| crystal | functional | remark | work of separation [J/m²] |
|---|---|---|---|
| VIr$_{3}$ (110)/Si$_{3}$Ge (112) [diamond structure (110)], coincidence cell 3 | ML-r2SCAN+rVV10 | this method failed a lab check | 4.80 |
| CuGaTe$_{2}$ (110)/TiC (100) | ML-r2SCAN+rVV10 | this method failed a lab check | 0.86 |
| Nb$_{6}$C$_{5}$ (021)/UO$_{3}$ (100) | ML-r2SCAN+rVV10 | this method failed a lab check | 2.34 |
| Cmcm Ta3N5(110) on Pn-3m SiC2N4(110), fit 3 | ML-r2SCAN+rVV10 | this method failed a lab check | 0.80 |
| CrB$_{4}$ (101)/CdCN$_{2}$ (01$\bar{1}$2), coincidence cell 2 | ML-r2SCAN+rVV10 | this method failed a lab check | 1.22 |
| TaS$_{2}$ (0001)/MgO (100) | ML-r2SCAN+rVV10 | this method failed a lab check | 0.48 |
| ScSe (100)/Sb$_{2}$TeSe$_{2}$ (0001) | ML-r2SCAN+rVV10 | this method failed a lab check | 0.59 |
| Pnma NdRhO3(001) on R-3m LaCuO2(01-12) | ML-r2SCAN+rVV10 | this method failed a lab check | 1.59 |
| R-3c Al2O3(11-23) on P4mm PbTiO3(100) | ML-r2SCAN+rVV10 | this method failed a lab check | 2.32 |
| Pna21 CdP2(100) on Cmcm Y3Ge4(001) | ML-r2SCAN+rVV10 | this method failed a lab check | 1.27 |
| In (001)/Ta$_{3}$N$_{5}$ (001) | ML-r2SCAN+rVV10 | this method failed a lab check | 1.10 |
| TiSi$_{2}$ (021) (Cmcm)/MgF$_{2}$ (100) | ML-r2SCAN+rVV10 | this method failed a lab check | 0.36 |